Output of a DFT surrogate for possibly hypothetical materials:

With ML-HSE06 + spin-orbit coupling, we obtain for the junction between InxAl1−xAs (x = 0.5625) and In0.625Al0.3125Ga0.0625P, (001) orientation, at the in-plane lattice constant of GaAs (remark: this method failed a lab check) a conduction band offset ΔEc (positive if lower in In0.5625Al0.4375As) of 0.3 eV.